| formula | space group | system | theory | remark | result |
|---|---|---|---|---|---|
| monolayer Bi2Te3 on Td-MoTe2 | - | - | ML-r2SCAN+rVV10 | - | unrelaxed work of separation 0.3 J/m² |
| Be₆BiTe₇PtRh | P1̄ | temperature: 300 | ML-r2SCAN+rVV10 | - | mean lattice thermal conductivity with one isotope of each element at 300 K by the Boltzmann equation in r2SCAN 12 W/(m K) |
| SiGe(100) with a TaC overlayer | - | - | ML-r2SCAN with HSE06 band edges | this method failed a lab check | electron barrier 0.7 eV |
| film of ScSi(111) (Cmcm) on AgAlSe₂(101) (I4̄2d) | - | - | ML-r2SCAN+rVV10 with HSE06 band edges | this method failed a lab check | electron barrier 0.7 eV |
| ZrRh₄Zn₂Sb | P6₃/m | - | ML-HSE06 hybrid DFT | - | predicted band gap 0.0 eV |
| Pnma Ca2Ge(100) on Pnna GeAsSe(001) | - | - | ML-r2SCAN+rVV10 | this method failed a lab check | work of separation 0.9 J/m² |
| amorphous Si56Mg44 oxide | - | - | ML-r2SCAN meta-GGA | a learned potential made the glass | predicted gap with tail states 4.3 eV |
| Hf6Rh7Al16 | Fm-3m | neutral Al vacancy, Al-rich | ML-r2SCAN meta-GGA | - | formation energy 2.4 eV |
| KCl(001) (rock salt type) covered by Mo(110) | - | - | ML-r2SCAN+rVV10 with HSE06 band edges | - | electron barrier 2.0 eV |
| AlRe₃O₆ | P6₃22 | neutral oxygen-site vacancy, oxygen chemical potential at its upper limit | ML-r2SCAN meta-GGA | - | formation energy 4.7 eV |
| TiPtSi (112) surface | Pnma | - | ML-r2SCAN meta-GGA | - | work function 4.6 eV |
| glassy ZrLaOx (Zr:La = 82:18) | - | - | ML-r2SCAN+rVV10 | a learned potential made the glass | formation energy -3.7 eV/atom |
| Ca₅P₃O₁₂F(112̄0) (P6₃/m)/TiS₂(0001) (P3̄m1) | - | - | ML-r2SCAN+rVV10 with HSE06 band edges | - | valence offset (film less substrate) -1.3 eV |
| K₂ZnCl₄ (potassium tetrachlorozincate) | Pnma | - | ML-r2SCAN+rVV10 | - | bulk modulus 17 GPa |
| Co₅Pd₅Rh₃ | P422 | - | ML-DFT (PBEsol) | - | resistivity at 300 K 9 μΩ cm |
| glassy GaSnZnOx (Ga:Sn:Zn = 54:31:15) | - | - | ML-r2SCAN+rVV10 | a learned potential made the glass | Young's modulus 121 GPa |
| Mg₂SiAs₂Te (001) surface | I4̄m2 | - | ML-r2SCAN+rVV10 | - | surface energy 0.7 J/m2 |
| ZnTl2F8 | P21/c | - | ML-r2SCAN meta-GGA | - | electronic permittivity 3.0 |
| ZnTe (zinc telluride) | - | zinc-site vacancy, growth conditions giving the lowest defect formation energy | ML-r2SCAN+rVV10 with HSE06 band edges | further charges may be stable | formation energy with Fermi level in mid gap 0.2 eV |
| As₂Se₂S | C2/m | nitrogen substituting for sulfur | ML-r2SCAN+rVV10 with HSE06 band edges | further charges may be stable | transition level above valence band (0/-1) 0.0 eV |
| Sr₂CdFe₂Bi₂O₁₄ | C2 | lead substituting for bismuth | ML-r2SCAN with HSE06 band edges | further charges may be stable | transition level above valence band (0/-1) 1.1 eV |
| K₄NiAs₂ | R3̄m | - | ML-r2SCAN+rVV10 | - | predicted band gap 0.7 eV |
| ZnBeS2 | F-43m | - | ML-r2SCAN and r2SCAN+rVV10 | - | static dielectric constant 8 |
| Ba₄Bi₂S₇ | R3̄m | - | ML-GW (G0W0@HSE06) | - | predicted band gap 1.8 eV |